Estimated by a model fitted to DFT

crystal; method; remark; interface separation energy [J/m2]
cubic Au(111)/cubic NiMnSb(110) interface; estimated r2SCAN+rVV10; -; 2.2
tetragonal PaAs2(001)/orthorhombic LaAsTe(001) interface; estimated r2SCAN+rVV10; this method failed a lab check: work of separation; 1
cubic Ag(110)/cubic GaP(110) interface; estimated r2SCAN+rVV10; this method failed a lab check: work of separation; 1.2
P6/mmm NbB2(10-11) on Fm-3m Pt(110); estimated r2SCAN+rVV10; -; 4.2
cubic ZrN(100)/cubic K(100) interface; estimated r2SCAN+rVV10; -; 0.5
hexagonal Er(0001)/rhombohedral Sr3V2O8(01-12) interface; estimated r2SCAN+rVV10; this method failed a lab check: work of separation; 1.6
cubic PbTe(110)/tetragonal AgInSe2(101) interface; estimated r2SCAN+rVV10; -; 0.5
cubic LaCd(111)/cubic CuAu3(100) interface; estimated r2SCAN+rVV10; -; 3.4